At the ML-hybrid DFT (HSE06) level, the zirconium zinc nitride Zr3Zn3N (space group No. 227) shows a predicted electronic band gap of 0.0 eV.
According to ML-DFT (r2SCAN), the (001) surface of MgTi4N5 (space group Immm) has an E_vac − EF of 2.7 eV.